ML-r²SCAN gives Zr4Sc3InPd4Au4 (space group P4/mmm, #123) a predicted band gap of 0.0 eV.
ML-r²SCAN predicts that Ti2WMoC3 (space group Cm, #8) has a predicted band gap of 0.0 eV.